Surrogate-model predictions

| Crystal | Space group | Case | Method | Remark | Result |
|---|---|---|---|---|---|
| hafnon (HfO4Si) | - | scandium-aluminum pair (ScHf–AlSi) | estimated HSE06 hybrid DFT | shallow levels aren't counted | acceptor level (-1/0) above E_v 0.72 eV |
| OZn | - | nickel-beryllium pair (NiZn–BeZn) | surrogate HSE06 hybrid DFT | shallow levels aren't counted | double donor level (+1/+2) above E_v 0.11 eV |
| baddeleyite (O2Zr) | - | carbon-fluorine pair (C_i–F_O) | ML-HSE06 hybrid DFT | shallow levels aren't counted | transition level (-3/-1) above E_v 5.15 eV |
| hexagonal La2O3 | P-3m1 | Ta on La's site next to interstitial N | ML-predicted HSE06 hybrid DFT | shallow levels aren't counted | transition level (+1/+3) above E_v 2.27 eV |
| monoclinic ordered Hf0.5Zr0.5O2 | Pc, no. 7 | gallium-iron pair (GaHf–FeZr), an ordered alloy | ML-estimated HSE06 hybrid DFT | shallow levels aren't counted | transition level (-4/-3) above E_v 5.34 eV |
| orthorhombic HfO2 | Pca21, no. 29 | lithium-copper pair (Li_i–Cu_i) | surrogate HSE06 hybrid DFT | shallow levels aren't counted | triple donor level (+2/+3) above E_v 2.06 eV |
| AlN | - | hafnium-arsenic pair (HfAl–AsN) | ML-HSE06 hybrid DFT | shallow levels aren't counted | transition level (+3/+4) above E_v 0.14 eV |
| 4H-CSi | - | rhenium-gold pair (ReSi–AuSi) | ML-estimated HSE06 hybrid DFT | shallow levels aren't counted | double donor level (+1/+2) above E_v 0.41 eV |
| α-Al2O3 | R-3c, no. 167 | zirconium-niobium pair (ZrAl–NbAl) | ML-HSE06 hybrid DFT | shallow levels aren't counted | double acceptor level (-2/-1) above E_v 7.44 eV |
| quartz (O2Si) | P3221, no. 154 | potassium-potassium pair (K_i–K_i) | estimated HSE06 hybrid DFT | shallow levels aren't counted | transition level (0/+2) above E_v 5.05 eV |
| GaP | - | hydrogen-chlorine pair (H_i–Cl_P) | surrogate HSE06 hybrid DFT | shallow levels aren't counted | donor level (0/+1) above E_v 1.91 eV |
| InP | - | molybdenum-arsenic pair (MoIn–AsIn) | ML-predicted HSE06 hybrid DFT | shallow levels aren't counted | triple donor level (+2/+3) above E_v 0.33 eV |
| GaN | - | vacancy-tantalum pair (VN–TaGa) | estimated HSE06 hybrid DFT | shallow levels aren't counted | triple donor level (+2/+3) above E_v 1.43 eV |
| MgO | Fm-3m | Ca on Mg's site next to Nb on Mg's site | surrogate HSE06 hybrid DFT | shallow levels aren't counted | acceptor level (-1/0) above E_v 6.53 eV |
| β-N4Si3 | - | carbon-carbon pair (CSi–CSi) | ML-estimated HSE06 hybrid DFT | shallow levels aren't counted | acceptor level (-1/0) above E_v 3.65 eV |
| diamond cubic Si | Fd-3m | interstitial Fe next to interstitial vanadium (V, which isn't a vacancy) | surrogate HSE06 hybrid DFT | shallow levels aren't counted | donor level (0/+1) above E_v 0.89 eV |
| beta-Ga2O3 | - | tellurium-indium pair (TeO–InGa) | surrogate HSE06 hybrid DFT | shallow levels aren't counted | transition level (0/+2) above E_v 1.62 eV |
| rutile GeO2 | - | oxygen-cobalt pair (O_i–Co_i) | surrogate HSE06 hybrid DFT | shallow levels aren't counted | donor level (0/+1) above E_v 2.34 eV |
| C-type O3Sc2 | - | phosphorus-nickel pair (PSc–NiSc) | ML-HSE06 hybrid DFT | shallow levels aren't counted | transition level (-4/-3) above E_v 5.23 eV |
| zinc-blende ZnS | F-43m | As on S's site next to Ga on Zn's site | estimated HSE06 hybrid DFT | shallow levels aren't counted | donor level (0/+1) above E_v 0.33 eV |
| rhombohedral AlLaO3 | R-3c, no. 167 | silicon-phosphorus pair (SiLa–PO) | estimated HSE06 hybrid DFT | shallow levels aren't counted | transition level (-2/0) above E_v 4.84 eV |
| orthorhombic N2OSi2 | Cmc21, no. 36 | rhenium-aluminum pair (ReSi–AlSi) | ML-HSE06 hybrid DFT | shallow levels aren't counted | donor level (0/+1) above E_v 1.64 eV |
| GaSb | - | vacancy-iron pair (VGa–FeGa) | estimated HSE06 hybrid DFT | shallow levels aren't counted | double acceptor level (-2/-1) above E_v 0.2 eV |
| InGaZnO4 | P2/m | Al on Ga's site next to S on O's site, an ordered alloy | surrogate HSE06 hybrid DFT | shallow levels aren't counted | transition level (0/+2) above E_v 1.16 eV |
| c-In2O3 | - | fluorine-calcium pair (F_i–Ca_In) | surrogate HSE06 hybrid DFT | shallow levels aren't counted | double acceptor level (-2/-1) above E_v 1.56 eV |
| wurtzite BeO | - | yttrium-germanium pair (YBe–GeBe) | ML-HSE06 hybrid DFT | shallow levels aren't counted | triple acceptor level (-3/-2) above E_v 8.89 eV |
| ceria (CeO2) | - | fluorine-scandium pair (F_i–Sc_Ce) | ML-estimated HSE06 hybrid DFT | shallow levels aren't counted | transition level (-2/0) above E_v 1.31 eV |
| 2H-WS2 | P63/mmc | P on W's site next to Se on S's site | ML-HSE06 hybrid DFT | shallow levels aren't counted | acceptor level (-1/0) above E_v 0.16 eV |
| romarchite (OSn) | - | bromine-aluminum pair (BrO–AlSn) | ML-predicted HSE06 hybrid DFT | shallow levels aren't counted | donor level (0/+1) above E_v 0.03 eV |
| tetragonal SrTiO3 | I4/mcm | Ca on Ti's site next to Sc on Ti's site | surrogate HSE06 hybrid DFT | shallow levels aren't counted | transition level (-3/-1) above E_v 0.94 eV |
| zinc-blende Si0.5Ge0.5 | - | antimony-lanthanum pair (SbSi–LaGe), an ordered alloy | ML-predicted HSE06 hybrid DFT | shallow levels aren't counted | donor level (0/+1) above E_v 0.27 eV |
| Ge | - | chlorine-arsenic pair (ClGe–AsGe) | ML-HSE06 hybrid DFT | shallow levels aren't counted | donor level (0/+1) above E_v 0.46 eV |